Approximate values from a learned model for real and hypothetical materials (not calculations).

InV3O9 (C2/c) was studied in ML-r2SCAN+rVV10, where its m_e* equals 4.0 mₑ.
Within an ML model of the study of adsorption in HSE06+D4 (starting from r2SCAN+rVV10's structures), an ordered Cd0.75Zn0.25Te(0001) slab (No. 156) is found to have an energy of adsorption of oxygen from D4-corrected HSE06 of 2.03 eV.